We used a machine-learned model to estimate what the named method would give for every value below; these are not calculations or measurements. Some random noise has been added.

Going by ML-predicted hybrid DFT (HSE06), the E_bind (positive = bound) for neutral pair from neutral constituents for the Au_Si–Sb_Si pair in diamond cubic Si (Fd-3m, #227) should be about 0.87 eV.
This section concerns Zn occupying one Si site at the Si(110) face beneath a layer of TiIr (remark: an idealized interface), whose segregation energy (energy change on moving the dopant from inside the semiconductor to its most stable interface site) in ML-predicted DFT (r2SCAN) is -1.89 eV.
Note on substitutional Bi on the Si site at the plane of contact between Dy0.9Si0.1O1.55 and SiGe(001) (remark: an idealized interface; a learned potential made the glass): dopant segregation energy with ML-predicted DFT (r2SCAN) is about -0.2 eV.
In the case of the Al0.8Y0.2O1.5/Ge(001) heterointerface hosting an extra Mn atom between lattice sites (remark: an idealized interface; a learned potential made the glass), the interfacial dopant segregation energy from ML-predicted DFT (r2SCAN) is -1.5 eV.
Within ML-predicted hybrid DFT (HSE06), the binding energy (positive if they attract) (between neutral defects) for the scandium–tellurium complex (ScSi–TeN) in β-Si3N4 comes to 5.09 eV.
The short answer is that the ML-predicted DFT (r2SCAN) interface segregation energy (lowest-energy interface site minus semiconductor bulk site) for the H_i defect in the interfacial region of Li/Ge(110) (remark: an idealized interface) is about -1.6 eV.
With ML-predicted hybrid DFT (HSE06), the binding energy (positive if they attract) (between neutral defects) for a defect pair of a substitutional Cr atom and a substitutional Sb atom in C (Fd3̄m, No. 227) is 4.9 eV.
The predicted binding energy (positive if they attract) (between neutral defects) for the (Sb(O) + F(i)) complex in wurtzite beryllium monoxide (P6_3mc), using ML-predicted hybrid DFT (HSE06), is 3.9 eV.
For interstitial Au next to interstitial vanadium in cubic Y2O3 (Ia-3), we find the ML-predicted hybrid DFT (HSE06) binding energy (positive if they attract) (between neutral defects) to be 3.0 eV.
For reference, the ML-predicted DFT (r2SCAN) work of adhesion (energy per area to part the interface into relaxed surfaces, leaving the impurity where the energy is lower) for an overlayer of Os(0001) on Ga2O3(100) (β-gallia type) with 1.2e15 B atoms per square centimetre at the buried interface (remark: not checked against measurements) is 1.3 J/m^2.
In the case of the complex formed by the Al interstitial and the Al interstitial in elemental silicon, the binding energy of the complex for neutral defects (> 0 is attractive) from ML-predicted hybrid DFT (HSE06) is 1.1 eV.
